At the ML-r2SCAN+rVV10 with HSE06 band edges level, monolayer ZrNCl on TiTe2 (remark: this method failed a lab check) shows an n-SBH of 0.4 eV.
According to ML-r2SCAN+rVV10 with HSE06 band edges, ZrO2 (110) [Fm-3m] grown on La3TaO7 (001) [Cmcm] has a VBO (ZrO2 relative to La3TaO7) of -0.2 eV.
According to ML-r2SCAN+rVV10 with HSE06 band edges, K3P (10-10) [P6_3/mmc] grown on AlSb (111)B [F-43m], lattice match 2 has a VBO (K3P relative to AlSb) of 0.1 eV.
According to ML-r2SCAN+U, rhombohedral europium titanium bismuth oxide EuTi2BiO7 in R-3m, #166 has a G-modulus of 79 GPa.